Estimates for ideal, clean interfaces

cubic AuZn(111) on a cubic Laves phase PrPt2(100) substrate | ML-estimated r2SCAN+rVV10 | work of separation 2.85 J/m²
tetragonal CdGeAs2(101) on an orthorhombic TlI(010) substrate | ML-estimated r2SCAN+rVV10 | work of separation 0.26 J/m²
orthorhombic Ti9Se2(010) on a trigonal Ge2As2Te5(0001) substrate | ML-estimated r2SCAN+rVV10 (remark: this method failed a lab check: work of separation) | work of separation 1.29 J/m²
rhombohedral RbLuSe2(0001) on an orthorhombic antiperovskite Sr3SiO(100) substrate | ML-estimated r2SCAN+rVV10 | work of separation 0.73 J/m²
skutterudite CoSb3(110) on a cubic TiPtSn(110) substrate | ML-estimated r2SCAN+rVV10 | work of separation 2.53 J/m²